Estimates for ideal, clean interfaces

P-62m TaN(11-20) on P4/nmm LaOF(001) by estimated r2SCAN+rVV10 (remark: this method failed a lab check: work of separation) -> work of interfacial separation 1.01 J/m2
Fm-3m ScN(100) on Fm-3m SrS(100) by estimated r2SCAN+rVV10 -> work of interfacial separation 0.47 J/m2
rhombohedral Y₂C(0001) deposited on fluorite-type DyH₂(111) by estimated r2SCAN+rVV10 -> work of interfacial separation 1.78 J/m2
body-centered cubic Nb(110) deposited on cubic YP(100) by estimated r2SCAN+rVV10 -> work of interfacial separation 2.44 J/m2
tetragonal ZrSiS(001) deposited on D8m W₅Si₃(100) by estimated r2SCAN+rVV10 -> work of interfacial separation 1.41 J/m2
P4/mmm TiAlN2(110) [rock salt (100)] on Pm-3m SmRh(111) by estimated r2SCAN+rVV10 -> work of interfacial separation 2.26 J/m2
rutile-type RuO₂(100) deposited on tetragonal TiH₂(101) by estimated r2SCAN+rVV10 -> work of interfacial separation 3.98 J/m2
rhombohedral Y₂C(10-14) deposited on β-Ta₂N(10-10) by estimated r2SCAN+rVV10 -> work of interfacial separation 3.94 J/m2